Surrogate-model predictions for materials that may not exist (not simulated directly):

1. titanium tungsten selenide (Ti$_{2}$W$_{3}$Se$_{13}$) (C222$_{1}$, No. 20): ML-r²SCAN+U estimated band gap 0.63 eV
2. CsTa2O6 (Fd-3m): ML-r²SCAN estimated band gap 0.00 eV